These calculated values have been blurred a little, so none is exact.

Approximate HSE06+SOC | GaAs0.625Sb0.375/InAs0.4375P0.5625 on InP(001) | band offset VBM(GaAs0.625Sb0.375) − VBM(InAs0.4375P0.5625) | about 0.37 eV
For the band offset VBM(ZnSe) − VBM(ZnS0.6875Te0.3125) for the ZnSe/ZnS1−xTex (x = 0.3125) heterojunction, pseudomorphic on ZnSe(001), the approximate HSE06+SOC value is about -0.3 eV.
The band offset VBM(AlP0.875Sb0.125) − VBM(MgS0.875Te0.125) for the AlP1−xSbx (x = 0.125)/MgS1−xTex (x = 0.125) heterojunction, pseudomorphic on GaAs(110), according to approximate HSE06+SOC, is 1.33 eV.
This section concerns Zn0.5625Cd0.4375S0.75Te0.25/MgS on GaAs(001), whose band offset VBM(Zn0.5625Cd0.4375S0.75Te0.25) − VBM(MgS) in approximate HSE06+SOC is about 1.8 eV.
Modelling the LaAlxLu1−xO3 (x = 0.25)/KTaxNb1−xO3 (x = 0.5) heterojunction, pseudomorphic on BaTiO3(001) with approximate dielectric-dependent hybrid+SOC, one finds that the band offset VBM(LaAl0.25Lu0.75O3) − VBM(KTa0.5Nb0.5O3) is about 0.25 eV.
In the case of the AlP/Al0.625Ga0.375As0.5P0.5 heterojunction, pseudomorphic on AlP(001), the band offset VBM(AlP) − VBM(Al0.625Ga0.375As0.5P0.5) from approximate HSE06+SOC is -0.4 eV.
With the approximate HSE06+SOC functional, the band offset VBM(AlAs) − VBM(In0.375Al0.625As0.25P0.75) for the AlAs/In0.375Al0.625As0.25P0.75 heterojunction, pseudomorphic on GaAs(001) works out to about 0.1 eV.
In this work, the band offset VBM(In0.625Al0.375As0.5Sb0.5) − VBM(GaSb) for the In0.625Al0.375As0.5Sb0.5/GaSb heterojunction, pseudomorphic on GaSb(110) at the approximate HSE06+SOC level is -0.4 eV.
[approximate HSE06+SOC] The band offset VBM(Cd0.1875Zn0.8125O) − VBM(ZnO) for the CdxZn1−xO (x = 0.1875)/ZnO heterojunction, pseudomorphic on ZnO(0001) (remark: this method failed a lab check: barrier for holes) is 0.09 eV.
Going by approximate dielectric-dependent hybrid+SOC, the band offset VBM(β-Al0.25Ga1.75O3) − VBM(β-Al0.75In0.5Ga0.75O3) for the β-(AlxGa1−x)2O3 (x = 0.125)/β-Al0.75In0.5Ga0.75O3 heterojunction, pseudomorphic on β-Ga2O3(010) (remark: this method failed a lab check: barrier for holes) should be -0.1 eV.
Turning to the Hg0.5625Cd0.4375S0.625Se0.375/Hg0.125Zn0.875Se0.3125Te0.6875 heterojunction, pseudomorphic on InP(001), the approximate HSE06+SOC band offset VBM(Hg0.5625Cd0.4375S0.625Se0.375) − VBM(Hg0.125Zn0.875Se0.3125Te0.6875) amounts to -0.9 eV.
